Estimates, from a fitted model

Columns: ML-estimated mean atomic volume [Å³]; ML-estimated bulk modulus [gigapascals]
RbNbOCl4, 25.9 13.1
CaCuSn2, 23.2 59
Sr2VClO4 (Pbcm), 17.03 56
NCl4F, 22.4 7.6
BaCaYRuO6, 13.62 136
ZrPdGe, 16.92 158
HFeTeO4, 12.19 55
Pb(SO3)2, 14.10 29.6
KAl(WO4)2, 15.94 42.0
Rb2BaI2Cl2O4, 25.5 21.1
CeCuTe2 (#129), 27.2 50
Cu2Cl5, 22.9 14.6
K2RbYbF6, 18.88 36.9
cubic potassium calcium fluoride, 16.84 50
Mo2Si, 14.34 245
MgGePHO5 (#62), 11.00 74